Estimates, from a fitted model

# ML-estimated forbidden gap [electron volts]; ML-estimated bulk modulus B [GPa]
BaFeLaSe4 = 0.8 39.8
Fe2O7Si4Sr9 = 0.9 67
SrCu0.4Mn0.6Sb = 0.63 42.9
Rb0.15Tl0.85Br = 3.0 17.2
BrNbO2 = 2.3 40.6
BaFeGe4O10 = 2.9 87
DyO8RhV2 = 1.9 111
NaIn0.91Fe0.09O2 = 3.0 109
Rb0.5Cs0.5InV2O7 = 2.7 49.7
Cu0.4Ni0.6O = 1.8 143
As6Ge2Mg5 = 1.1 55
Bi5S3Sb3Te9 = 0.28 40.2
monoclinic Ca2Li5NdS6 (C2/m) = 3.4 51
F4STl6 = 2.3 22.7
hexagonal N2SSn2 (P6_3/mmc) = 1.7 110
HfSe4Sn = 1.0 34.2
CoLi2Se8Sn3 = 1.0 33.9
K3Se4Ta = 2.7 16.2
GeNiSe3 = 1.1 37.0
EuAl2S4 = 3.0 43.2
Ag2CdSiSe4 = 2.0 52
H2O5SeZn = 4.7 49.8
AlSb2Se4Cl = 1.5 26.7
BiI0.89Br0.11O = 1.7 36.9
Mn4N12OTa6 = 1.5 225
orthorhombic IO2SbSr (Cmcm) = 3.3 39.8
K2HfTeO6 = 3.7 151
Cs2CdSn2.4Sr0.6Se8 = 2.0 18.1
KHoBaTe2.76Nb0.24 = 1.4 25.9
HfKEuTe4 = 0.9 23.0
Ag2BeGeTe4 = 1.0 43.5
Hg1.812H2.618Br0.75I0.25 = 3.2 15.0